According to ML-r²SCAN+rVV10, the double perovskite Ca3WO6(10-1)/rhombohedral KNdS2(10-14) interface has an interface dipole (ID) of 0.1 eV.

At the ML-r²SCAN+rVV10 level, the orthorhombic Cu3Sn(100)/monoclinic BiO2(11-1) interface shows an interface dipole (ID) of -0.4 eV.

According to ML-r²SCAN+rVV10, the rock-salt KI(110)/tetragonal CuInS2(110) interface has an interface dipole (ID) of -1.4 eV.

According to ML-r²SCAN+rVV10, Pnma BeAl2O4(010) on Fd-3m Si(110) has an interface dipole (ID) of -1.3 eV.

At the ML-r²SCAN+rVV10 level, R-3m KLaTe2(11-20) on I-42d CuInSe2(101), fit 2 shows an interface dipole (ID) of -1.0 eV.

At the ML-r²SCAN+rVV10 level, the orthorhombic MoO3(100)/tetragonal CuGaSe2(103) interface shows an interface dipole (ID) of 1.5 eV.

At the ML-r²SCAN+rVV10 level, I4/mmm WSi2(001) on I41/amd TbAsO4(100) shows an interface dipole (ID) of 0.3 eV.

At the ML-r²SCAN+rVV10 level, Pmc21 AlInN2(100) [wurtzite (11-20)] on P-62m CaAgP(10-10) shows an interface dipole (ID) of 0.6 eV.

At the ML-r²SCAN+rVV10 level, the orthorhombic NiSi(001)/tetragonal AlInP2(112) [zincblende (110)] interface shows an interface dipole (ID) of -0.2 eV.

At the ML-r²SCAN+rVV10 level, P63mc GaN(11-20) on Fm-3m LiBr(110) shows an interface dipole (ID) of 0.3 eV.

At the ML-r²SCAN+rVV10 level, the trigonal InSiTe3(0001)/GeC2N4(111) [Pn-3m] interface shows an interface dipole (ID) of -0.2 eV.

According to ML-r²SCAN+rVV10, the trigonal Ag2BaS2(0001)/orthorhombic BaZnOS(010) interface has an interface dipole (ID) of 0.3 eV.

At the ML-r²SCAN+rVV10 level, the trigonal Ti6O(0001)/monoclinic YNbO4(010) interface shows an interface dipole (ID) of 0.6 eV.

At the ML-r²SCAN+rVV10 level, the tetragonal TaO2(100)/InSe(0001) [P-6m2] interface shows an interface dipole (ID) of 0.0 eV.

According to ML-r²SCAN+rVV10, the perovskite YScO3(110)/cubic K2SnCl6(111) interface has an interface dipole (ID) of 0.1 eV.

At the ML-r²SCAN+rVV10 level, the marcasite-type CuSe2(010)/orthorhombic Bi2TeO5(100) interface shows an interface dipole (ID) of 0.2 eV.

At the ML-r²SCAN+rVV10 level, I41md NbAs(001) on R-3m Ba3Nb2O8(01-12) shows an interface dipole (ID) of 2.0 eV.

According to ML-r²SCAN+rVV10, the orthorhombic CsCuO(100)/trigonal CaCd2As2(10-11) interface has an interface dipole (ID) of -1.6 eV.

According to ML-r²SCAN+rVV10, the tetragonal LiOH(001)/trigonal CaMg2Bi2(0001) interface has an interface dipole (ID) of -2.7 eV.

According to ML-r²SCAN+rVV10, the tetragonal AlInP2(112) [zincblende (110)]/rhombohedral NaScO2(10-14) interface, coincidence cell 2 has an interface dipole (ID) of 2.1 eV.

At the ML-r²SCAN+rVV10 level, the c-BN(110)/tetragonal CuInS2(101) interface shows an interface dipole (ID) of 0.0 eV.

At the ML-r²SCAN+rVV10 level, the cubic MgAl2O4(100)/tetragonal CuInSe2(110) interface shows an interface dipole (ID) of 0.5 eV.

According to ML-r²SCAN+rVV10, the A15 Nb3Te(111)/fergusonite NdNbO4(110) interface has an interface dipole (ID) of 1.8 eV.

At the ML-r²SCAN+rVV10 level, the trigonal HfTe2(0001)/palmierite-type Ba3V2O8(01-12) interface, coincidence cell 2 shows an interface dipole (ID) of 0.3 eV.